Machine-learning estimates, not calculations

estimated r2SCAN+rVV10 run on C2/m NbTe2(10-1) on I222 Ag2BaSnSe4(001) (remark: this method failed a lab check: work of separation) finished: interfacial work of separation = 0.25 J/m2
estimated r2SCAN+rVV10 run on Au(111) on SrVO3(110) (cubic perovskite structure) (remark: this method has passed no lab check, and failed one on pairs that react) finished: interfacial work of separation = 0.79 J/m2
estimated r2SCAN+rVV10 run on lead sulfide (100) [Fm-3m] on top of zinc aluminum telluride (100) [I-4] finished: interfacial work of separation = 0.2 J/m2
estimated r2SCAN+rVV10 run on P213 PdGa(111) on Fd-3m Bi2Ru2O7(111) finished: interfacial work of separation = 1.85 J/m2
estimated r2SCAN+rVV10 run on ruthenium dioxide (100) [P42/mnm] on top of molybdenum(110) [Im-3m] finished: interfacial work of separation = 4.8 J/m2
estimated r2SCAN+rVV10 run on platinum(II) sulfide (100) [P42/mmc] on top of Ge4As2Te7(0001) [R-3m] finished: interfacial work of separation = 1.11 J/m2
estimated r2SCAN+rVV10 run on PrCd(100) [Pm-3m] on top of nickel(100) [Fm-3m] finished: interfacial work of separation = 3.56 J/m2
estimated r2SCAN+rVV10 run on calcium carbonate (0001) [R-3c] on top of gallium oxide (0001) [R-3c] finished: interfacial work of separation = 1.18 J/m2
estimated r2SCAN+rVV10 run on hafnium ditelluride (0001) [P-3m1] on top of TbHg(111) [Pm-3m] finished: interfacial work of separation = 1.5 J/m2
estimated r2SCAN+rVV10 run on interface between rhodium(111) and TaN-ended tantalum nitride (11−21) (ε-TaN type) (remark: this method has passed no lab check, and failed one on pairs that react) finished: interfacial work of separation = 4.08 J/m2
estimated r2SCAN+rVV10 run on Sc3InN(110) [Pm-3m] on top of sodium magnesium fluoride (001) [Pnma] (remark: this method failed a lab check: work of separation) finished: interfacial work of separation = 0.97 J/m2
estimated r2SCAN+rVV10 run on P-3m1 BaMg2Sb2(0001) on Fm-3m ZrO2(111) finished: interfacial work of separation = 0.79 J/m2
estimated r2SCAN+rVV10 run on Fm-3m YSb(100) on I4/mmm SnF4(001) (remark: this method failed a lab check: work of separation) finished: interfacial work of separation = 0.92 J/m2
estimated r2SCAN+rVV10 run on hafnium dodecaboride (110) [Fm-3m] on top of bismuth ruthenate (110) [Fd-3m] finished: interfacial work of separation = 3.41 J/m2
estimated r2SCAN+rVV10 run on Ta3B2(111) [P4/mbm] on top of silver subfluoride (10-10) [P-3m1] finished: interfacial work of separation = 3.42 J/m2
estimated r2SCAN+rVV10 run on cobalt disilicide (110) [Fm-3m] on top of tungsten(100) [Im-3m] finished: interfacial work of separation = 4.89 J/m2
estimated r2SCAN+rVV10 run on MgAg(100) [Pm-3m] on top of LiPb(01-12) [R-3m] finished: interfacial work of separation = 1.28 J/m2
estimated r2SCAN+rVV10 run on ruthenium diantimonide (110) [Pnnm] on top of sodium bromide (100) [Fm-3m] finished: interfacial work of separation = 0.25 J/m2
estimated r2SCAN+rVV10 run on P63/mmc Ti3SiC2(0001) on Fm-3m Co2MnSi(111) finished: interfacial work of separation = 5.03 J/m2
estimated r2SCAN+rVV10 run on diyttrium carbide (0001) [R-3m] on top of indium(I) iodide (001) [Cmcm] (remark: this method failed a lab check: work of separation) finished: interfacial work of separation = 1.6 J/m2
estimated r2SCAN+rVV10 run on interface between calcium(001) and rock salt-structured sodium chloride (110) (remark: this method failed a lab check: a work of adhesion's change between two substrates) finished: interfacial work of separation = 0.51 J/m2
estimated r2SCAN+rVV10 run on La2TiO5(100) [Pnma] on top of molybdenum diselenide (0001) [P63/mmc] finished: interfacial work of separation = 0.45 J/m2
estimated r2SCAN+rVV10 run on I4/mmm NbGa3(101) on P-3m1 AgScSe2(10-12) (remark: this method failed a lab check: work of separation) finished: interfacial work of separation = 1.45 J/m2
estimated r2SCAN+rVV10 run on NbGa3(101) [I4/mmm] on top of Ge4As2Te7(0001) [R-3m] (remark: this method failed a lab check: work of separation) finished: interfacial work of separation = 1.18 J/m2